Approximate values: calculated results with some random noise added.

At the approximate r²SCAN level, the migration energy in the (0 0 1) plane for vanadium hopping between interstitial positions in hexagonal lanthanum sesquioxide (net charge +5) (remark: The lowest form's or the saddle's largest moves, in the smaller cell and then in HSE06, add up to over 0.8 Å, so HSE06's value is less sure) is 1.35 eV.
The short answer is that the approximate HSE 3D migration energy barrier E_m for V_F-mediated O_F diffusion in orthorhombic yttrium(III) fluoride (net charge 0) is 0.38 eV.
According to approximate HSE, the [0 0 1] migration barrier for Ni migration by the interstitial mechanism in GeO2 (P3121, α-quartz, charge +2, unpaired electrons: 2) equals 0.07 eV.
The value we adopt for the approximate r²SCAN migration energy in the (0 0 1) plane of Mo migration by the interstitial mechanism in La2O3 (P-3m1, hexagonal, charge +2) (remark: The lowest form's or the saddle's largest moves, in the smaller cell and then in HSE06, add up to over 0.8 Å, so HSE06's value is less sure; If the spin changes on the way, to 2 unpaired electrons, the barrier in r2SCAN could be as low as 2.43 eV; If the spin changes on the way, to 2 unpaired electrons, the barrier in HSE06 could be as low as 2.43 eV) is 2.97 eV.
With approximate HSE, the [0 1 0] migration barrier for sulfur hopping between interstitial positions in ordered crystalline indium gallium zinc oxide (doubly positive) is 1.08 eV.
In approximate HSE, the 3D migration energy barrier E_m associated with platinum hopping between interstitial positions in diamond-cubic elemental silicon (net charge 0) is about 0.05 eV.
